Rb<sub>2</sub>LiMg<sub>3</sub>MnSbS<sub>8</sub> [P2<sub>1</sub>]
functional: ML-r2SCAN
predicted smallest direct gap including spin–orbit coupling (SOC): 1.88 eV

TlPaVO<sub>5</sub> [C2/c]
functional: ML-HSE06
predicted smallest direct gap including spin–orbit coupling (SOC): 1.93 eV

Ca<sub>2</sub>ZnSb<sub>2</sub> [Ibam]
functional: ML-HSE06
predicted smallest direct gap including spin–orbit coupling (SOC): 0.70 eV

Ni<sub>2</sub>Nb<sub>8</sub>O<sub>15</sub> [C2/c]
functional: ML-r2SCAN
predicted smallest direct gap including spin–orbit coupling (SOC): 0.38 eV